Approximate values: calculated results with some random noise added.

With the approximate DFT (r2SCAN) functional, the (4+/2+) thermodynamic transition level above the valence band edge for a defect pair of a substitutional fluorine impurity at the oxygen site and a substitutional nitrogen impurity at the oxygen site (F_O–N_O) in monoclinic ordered Hf₀.₅Zr₀.₅O₂ (Pc, modeled as an ordered alloy) works out to 0.78 eV.
Approximate DFT (r2SCAN) (−/2−) thermodynamic transition level above the valence band edge for a defect pair of a substitutional carbon impurity at the oxygen site and a substitutional sulfur impurity at the oxygen site (C_O–S_O) in alpha-quartz SiO₂ (P3₂21) (remark: C_O–S_O(-1) has rearranged away from the named sites; C_O–S_O(-2) has rearranged away from the named sites): about 4.14 eV.
For a defect pair of substitutional beryllium and substitutional phosphorus (Be_C–P_C) in cubic C (Fd-3m), the approximate DFT (r2SCAN) (+/0) thermodynamic transition level above the valence band edge is about 1.00 eV.
The short answer is that the approximate hybrid DFT (HSE06) (0/−) thermodynamic transition level above the valence band edge for Ga on Sn's site next to In on Sn's site in rutile SnO2 (P42/mnm) (remark: the host may rearrange around Ga_Sn–In_Sn(0)) is 1.05 eV.
The approximate hybrid DFT (HSE06) prediction for the (+/0) thermodynamic transition level above the valence band edge of a defect pair of a substitutional hafnium impurity at the zirconium site and an oxygen vacancy (Hf_Zr–V_O) in baddeleyite (ZrO₂) is about 3.65 eV.
Modelling a defect pair of a substitutional beryllium impurity at the silicon site and a substitutional germanium impurity at the silicon site (Be_Si–Ge_Si) in 4H-SiC (P6₃mc) with approximate DFT (r2SCAN), one finds that the (0/−) thermodynamic transition level above the valence band edge is about 0.09 eV.
Approximate hybrid DFT (HSE06) (+/0) thermodynamic transition level above the valence band edge for a defect pair of gallium on the zinc site and a substitutional nitrogen impurity at the oxygen site (Ga_Zn–N_O) in monoclinic InGaZnO₄ (P2/m, modeled as an ordered alloy): 1.4 eV.
Applied to a defect pair of a substitutional gallium impurity at the hafnium site and an oxygen vacancy (Ga_Hf–V_O) in monoclinic ordered Hf₀.₅Zr₀.₅O₂ (Pc, modeled as an ordered alloy), approximate hybrid DFT (HSE06) gives the (−/2−) thermodynamic transition level above the valence band edge as 5.47 eV.
With the approximate hybrid DFT (HSE06) functional, the (−/2−) thermodynamic transition level above the valence band edge for a defect pair of a substitutional strontium impurity at the hafnium site and an oxygen vacancy (Sr_Hf–V_O) in monoclinic ordered Hf₀.₅Zr₀.₅O₂ (Pc, modeled as an ordered alloy) works out to 5.07 eV.
Next is O on C's site next to Sn on C's site in C (Fd-3m), where approximate DFT (r2SCAN) puts the (−/2−) thermodynamic transition level above the valence band edge at 3.8 eV.
The approximate hybrid DFT (HSE06) (−/2−) thermodynamic transition level above the valence band edge for Sn on Ge's site next to a vacancy of Ge in diamond-cubic Ge (Fd-3m) is about 0.06 eV.
Checked the approximate DFT (r2SCAN) (−/2−) thermodynamic transition level above the valence band edge for a defect pair of a substitutional carbon impurity at the aluminum site and a substitutional magnesium impurity at the aluminum site (C_Al–Mg_Al) in α-Al₂O₃ (R-3c) and got 5.30 eV.
For a defect pair of a substitutional aluminum impurity at the magnesium site and a substitutional boron impurity at the magnesium site (Al_Mg–B_Mg) in cubic MgO (Fm-3m) (remark: Al_Mg–B_Mg can rearrange into a lower defect), approximate DFT (r2SCAN) gives the (2+/+) thermodynamic transition level above the valence band edge as 4.57 eV.
The approximate hybrid DFT (HSE06) result for the (0/−) thermodynamic transition level above the valence band edge of an aluminum–oxygen divacancy (V_Al–V_O) in α-Al₂O₃ is 1.90 eV.
